Surrogate-model predictions

Calculations on the B_La–Na_La pair in rhombohedral LaAlO3 with ML-estimated hybrid DFT (HSE06) yield a pairing energy (positive means attraction) for B_La^0 + Na_La^2- → (B_La–Na_La)^2- of 0.26 eV.
With ML-predicted hybrid DFT (HSE06), we obtain for the W_Hf–W_Hf pair in baddeleyite-type HfO2 a pairing energy (positive means attraction) for W_Hf^1- + W_Hf^1- → (W_Hf–W_Hf)^2- of 0.15 eV.
Calculations on the Na_In–O_i pair in CuAu-I ordered In0.5Ga0.5As (atomically ordered alloy) with estimated hybrid DFT (HSE06) yield a pairing energy (positive means attraction) for Na_In^0 + O_i^0 → (Na_In–O_i)^0 of 0.72 eV.
With surrogate hybrid DFT (HSE06), we obtain for the Si_C–F_i pair in cubic diamond (C) a pairing energy (positive means attraction) for Si_C^0 + F_i^1- + h⁺ → (Si_C–F_i)^0 of 0.55 eV.
With ML-hybrid DFT (HSE06), we obtain for the B_C–Li_i pair in 4H-SiC in P63mc a pairing energy (positive means attraction) for Fermi level in the middle of the gap of 1.03 eV.
Calculations on the F_N–Be_i pair in GaN with ML-predicted hybrid DFT (HSE06) yield a pairing energy (positive means attraction) for F_N^2+ + Be_i^2+ → (F_N–Be_i)^4+ of -1.8 eV.
Calculations on the Nb_Al–Co_i pair in AlN with ML-predicted hybrid DFT (HSE06) yield a pairing energy (positive means attraction) for neutral defects of 1.12 eV.
With ML-predicted hybrid DFT (HSE06), we obtain for the Cl_O–Fe_Ge pair in alpha-quartz GeO2 (remark: shallow levels aren't counted) a transition level ε(2+/1+) measured from the VBM of 0.33 eV.
Calculations on the Li_Ga–Ni_i pair in GaAs with ML-estimated hybrid DFT (HSE06) yield a pairing energy (positive means attraction) for Fermi level at the valence band maximum of 1.4 eV.
With estimated hybrid DFT (HSE06), we obtain for the S_Si–Cr_i pair in Si (remark: shallow levels aren't counted) a transition level ε(2+/1+) measured from the VBM of 0.1 eV.
With surrogate hybrid DFT (HSE06), we obtain for the Be_Sn–Ga_Sn pair in rutile SnO2 in P42/mnm (remark: shallow levels aren't counted) a transition level ε(2−/3−) measured down from the CBM of 0.73 eV.
Calculations on F_i diffusion in cubic Cu2O in Pn-3m (cuprite, charge state +1) with estimated DFT (r2SCAN) yield a migration barrier of 0.97 eV.